At the ML-r²SCAN+rVV10 level, amorphous 84.4ZnO–6.7In2O3–4.4Nb2O5–4.4SnO2 (mol%) (remark: a learned potential made the glass) shows an energy of formation ΔE_f of -1.76 eV atom⁻¹.
According to ML-r²SCAN+rVV10, amorphous Al45W44Ta11 oxide (remark: a learned potential made the glass) has an energy of formation ΔE_f of -2.65 eV atom⁻¹.
According to ML-r²SCAN+rVV10, amorphous Nb51Si26Ti23 oxide (remark: a learned potential made the glass) has an energy of formation ΔE_f of -2.96 eV atom⁻¹.
At the ML-r²SCAN+rVV10 level, amorphous Al8Te80Se12 (remark: a learned potential made the glass) shows an energy of formation ΔE_f of 0.00 eV atom⁻¹.
At the ML-r²SCAN+rVV10 level, amorphous Si46H45N9 at 2.176 g/cm³ (remark: a learned potential made the glass) shows an energy of formation ΔE_f of 0.02 eV atom⁻¹.
At the ML-r²SCAN+rVV10 level, amorphous Si0.56Mg0.44O0.796N0.509 (remark: a learned potential made the glass) shows an energy of formation ΔE_f of -2.23 eV atom⁻¹.
According to ML-r²SCAN+rVV10, amorphous 67.4MgO–23.9SiO2–8.7In2O3 (mol%) (remark: a learned potential made the glass) has an energy of formation ΔE_f of -2.74 eV atom⁻¹.
According to ML-r²SCAN+rVV10, amorphous 64.9HfO2–20.3P2O5–9.5Al2O3–5.4La2O3 (mol%) (remark: a learned potential made the glass) has an energy of formation ΔE_f of -3.30 eV atom⁻¹.
At the ML-r²SCAN+rVV10 level, amorphous 36.1Sc2O3–63.9TiO2 (mol%) (remark: a learned potential made the glass) shows an energy of formation ΔE_f of -3.56 eV atom⁻¹.
According to ML-r²SCAN+rVV10, amorphous Sb26P31Ge9Se34 (remark: a learned potential made the glass) has an energy of formation ΔE_f of 0.00 eV atom⁻¹.
At the ML-r²SCAN+rVV10 level, amorphous Ge8S86Te6 (remark: a learned potential made the glass) shows an energy of formation ΔE_f of 0.02 eV atom⁻¹.
According to ML-r²SCAN+rVV10, amorphous Hf48Ge34Ga18 oxide (remark: a learned potential made the glass) has an energy of formation ΔE_f of -2.74 eV atom⁻¹.
At the ML-r²SCAN+rVV10 level, amorphous Ga39Si38Al23 oxide (remark: a learned potential made the glass) shows an energy of formation ΔE_f of -2.62 eV atom⁻¹.
According to ML-r²SCAN, amorphous Mo78Nb22 (remark: a learned potential made the glass) has an energy of formation ΔE_f of 0.27 eV atom⁻¹.
At the ML-r²SCAN+rVV10 level, amorphous Si41La38Zr16Ni5 oxynitride with 20% N (remark: a learned potential made the glass) shows an energy of formation ΔE_f of -2.99 eV atom⁻¹.
At the ML-r²SCAN+rVV10 level, amorphous 67ZrO2–18HfO2–15TiO2 (mol%) (remark: a learned potential made the glass) shows an energy of formation ΔE_f of -3.63 eV atom⁻¹.